Au2Ir (space group I4/mcm, No. 140); ML-r2SCAN meta-GGA; dip position in the reflection spectrum 518 nm